Machine-learning estimates, not calculations

## Co(0001) (P63/mmc)/SrAgP(0001) (P63/mmc)
ML-estimated r²SCAN+rVV10 results
remark: this method failed a lab check: work of separation
separation work: 2.26 J m-2

## TmIn3(110) (Pm-3m)/RuTe2(110) (Pa-3)
ML-estimated r²SCAN+rVV10 results
remark: this method failed a lab check: work of separation
separation work: 1.99 J m-2